Approximate values from a learned model for real and hypothetical materials

With ML-r2SCAN with HSE06 band edges, we obtain for Cl at the O position (ClO) in LaYO3 in Pnma (at the allowed chemical potentials that minimize its formation energy) (remark: further charges may be stable) a defect formation enthalpy with the Fermi energy at midgap of 0.7 eV. Calculations on VRu4 in P21/m with ML-r2SCAN yield a shear modulus G of 158 GPa. With ML-GW (G₀W₀@r2SCAN), we obtain for AgCuSb2O2Se2 in C2 a predicted band gap Eg of 1.3 eV. Calculations on F at the O position (FO) in ordered Hf0.875Zr0.125O2 in P1 with ML-HSE06 (remark: further charges may be stable) yield an acceptor ionization energy (-1/0) of 5.6 eV. Calculations on rhombohedral RbYS2(10-14)/cubic AlP(111)A with ML-r2SCAN+rVV10 (remark: this method failed a lab check) yield a work of interfacial separation of 1.0 J/m2. With ML-r2SCAN with HSE06 band edges, we obtain for Ni on SiGe(100) (remark: this method failed a lab check) a Schottky barrier Φn of 0.7 eV. With ML-r2SCAN, we obtain for the (11-20) face of Ca2GeTa2O9 in R3c an ionization potential (IP) of 7.0 eV. Calculations on Y3Rh2Ge in C2/c with ML-PBEsol yield a ρ(300 K) of 99 μΩ cm. Calculations on the (2-1-13) face of ilmenite CoVO3 in R-3 with ML-r2SCAN yield a surface formation energy of 1.1 J/m2. Calculations on Te at the Sb position (TeSb) in Hf2Pd2AlSb in I-42d (at the allowed chemical potentials that minimize its formation energy) with ML-r2SCAN with HSE06 band edges (remark: further charges may be stable) yield a defect formation enthalpy with the Fermi energy at midgap of 0.6 eV. Calculations on Co20Ga3B6 in Fm-3m with ML-r2SCAN yield a compression modulus of 221 GPa. With ML-r2SCAN+U, we obtain for MnH2P3O10 in P21/c a compression modulus of 34 GPa. Calculations on amorphous Co0.56Fe0.24Zr0.2 with ML-r2SCAN (remark: a learned potential made the glass) yield a mass density of 8.0 g/cm3. Calculations on the (100) face of MgMnCo in P4mm with ML-r2SCAN yield a surface formation energy of 1.5 J/m2. With ML-r2SCAN, we obtain for Y3Pd20Si6 in Fm-3m a predicted band gap Eg of 0.0 eV. With ML-HSE06 + spin-orbit coupling, we obtain for Al0.75Ga0.25N/Mg0.0625Cd0.25Zn0.6875O on ZnO(0001) (remark: this method failed a lab check) a CBM of Mg0.0625Cd0.25Zn0.6875O relative to Al0.75Ga0.25N of -1.6 eV. Calculations on Fr4NpF10 in C2 with ML-r2SCAN+U and HSE06 yield a static relative permittivity of 7. With ML-PBEsol + spin-orbit coupling, we obtain for MnFe2Si4As2Ru3 in Pmn21 a ρ(300 K) of 63 μΩ cm. Calculations on YPt3 on BAs(001) with ML-r2SCAN with HSE06 band edges (remark: this method failed a lab check) yield a Schottky barrier Φn of 1.3 eV. With ML-HSE06, we obtain for the (102) face of MgGa2SiN4 in I-42m (from the bulk band edges) an ionization potential (IP) of 6.6 eV. Calculations on the Ag(Mn) alloy at 500 K with ML-r2SCAN yield a grain-boundary segregation free energy ΔG_seg of 0.0 eV. Calculations on Sc2CuIn8 in P4/mmm with ML-r2SCAN yield an ωp of 4.8 eV. With ML-r2SCAN, we obtain for a-SiO2/a-HfO2 (oxide layer: 75% Ti + 25% C) (remark: a learned potential made the glass; this method failed a lab check; the HfO2 is largely crystalline) a Vt shift of -0.17 V. Calculations on amorphous S0.76Si0.13Sb0.11 with an ML model of a learned potential yield a mass density of 2.4 g/cm3. With ML-r2SCAN, we obtain for the (112) face of PbPdP2O7 in Pnma (from the bulk band edges) an ionization potential (IP) of 6.7 eV. With ML-PBEsol, we obtain for Rb2TlAsSe3 in R3 a compression modulus of 13 GPa. With ML-r2SCAN, we obtain for MgGeN2 in P1 a static relative permittivity of 9. Calculations on the (041) face of Sb4PdO8 in Cmmm with ML-r2SCAN+U+rVV10 yield an ionization potential (IP) of 5.2 eV. With ML-r2SCAN, we obtain for SrCaMgRu2O7 in I-42m a predicted band gap Eg of 0.0 eV. With ML-r2SCAN with HSE06's shift, we obtain for amorphous Si61B33Ni6 oxide (remark: a learned potential made the glass; this method failed a lab check) a predicted Eg (Tauc) of 6.5 eV. With ML-DD-r2SCANH with spin-orbit coupling, we obtain for HgPbF6 in R-3 a predicted band gap Eg of 5.3 eV. With ML-HSE06, we obtain for In at the Cd position (InCd) in ordered CdGe0.5Si0.5As2 in I-4 (remark: further charges may be stable) a charge-state transition level (0/+1) referenced to the VBM of 1.0 eV.